Surrogate-model predictions

[estimated HSE06] α-GaN, W replacing Ga complexed with Li replacing Ga (WGa–LiGa): association energy for p-type limit, E_F = E_v (positive if bound) = 1.2 eV
[ML-estimated HSE06] beta-SiC, Cu interstitial complexed with S replacing C (Cu_{i}–S_{C}): association energy for neutral pair from neutral constituents (positive if bound) = 1.3 eV
[estimated HSE06] c-Si, C interstitial complexed with substitutional P (C_{i}–P_{Si}): association energy for neutral pair from neutral constituents (positive if bound) = 0.99 eV
[estimated HSE06] monoclinic ZrO2 in P2_1/c, H interstitial complexed with Si replacing Zr (H_{i}–Si_{Zr}) (remark: shallow levels aren't counted): E_CBM - E(−/+) = 1.6 eV